Estimated by a model fitted to DFT

| formula | theory | remark | result |
|---|---|---|---|
| P-3m1 Mg3Sb2(0001) on P-3m1 CaZn2P2(10-11) | surrogate r2SCAN+rVV10 | - | ideal work of separation (W_sep) 0.87 J m⁻² |
| ScPd3(100) grown on LaSeF(10-10) | surrogate r2SCAN+rVV10 | this method failed a lab check: work of separation | ideal work of separation (W_sep) 0.79 J m⁻² |
| YGe3(010) grown on RbTmS2(0001) | surrogate r2SCAN+rVV10 | this method failed a lab check: work of separation | ideal work of separation (W_sep) 0.42 J m⁻² |
| Nb3Te(110) grown on Hf5Te4(100) | surrogate r2SCAN+rVV10 | - | ideal work of separation (W_sep) 2.58 J m⁻² |
| BaSnO3(110) grown on ZnAl2O4(110) | surrogate r2SCAN+rVV10 | - | ideal work of separation (W_sep) 3.07 J m⁻² |
| ZrPtGe(101) grown on AlInN2(010) [wurtzite (10-10)] | surrogate r2SCAN+rVV10 | this method failed a lab check: work of separation | ideal work of separation (W_sep) 2.34 J m⁻² |
| Ga2AsP(112) [zincblende (110)] grown on Cu2GeSe3(010) | surrogate r2SCAN+rVV10 | - | ideal work of separation (W_sep) 1.52 J m⁻² |
| CaCrO4(101) grown on RbDyO2(0001) | surrogate r2SCAN+rVV10 | - | ideal work of separation (W_sep) 0.52 J m⁻² |
| Ti2N(110) grown on Ca3GeO(110) | surrogate r2SCAN+rVV10 | this method failed a lab check: work of separation | ideal work of separation (W_sep) 1.53 J m⁻² |
| V(110) grown on LaRh(001) | surrogate r2SCAN+rVV10 | - | ideal work of separation (W_sep) 3.12 J m⁻² |
| MoB2(10-14) grown on LaSeF(10-12) | surrogate r2SCAN+rVV10 | this method failed a lab check: work of separation | ideal work of separation (W_sep) 1.24 J m⁻² |
| Fm-3m LaTe(100) on R-3 MgPSe3(0001) | surrogate r2SCAN+rVV10 | this method failed a lab check: work of separation | ideal work of separation (W_sep) 1.17 J m⁻² |
| Rh(111) grown on Pt(111) | surrogate r2SCAN+rVV10 | - | ideal work of separation (W_sep) 4.29 J m⁻² |
| Nb(110)/LiYF4(112) (scheelite structure) stack | surrogate r2SCAN+rVV10 | this method failed a lab check: a work of adhesion's change between two substrates | separation work 0.76 J m⁻² |
| Ag(111)/Mo-terminated SrMoO3(001) (cubic perovskite structure) stack | surrogate r2SCAN+rVV10 | this method has passed no lab check, and failed one on pairs that react | separation work 1.33 J m⁻² |
| TaO2(110) grown on Fe3Al(100) | surrogate r2SCAN+rVV10 | - | ideal work of separation (W_sep) 2.75 J m⁻² |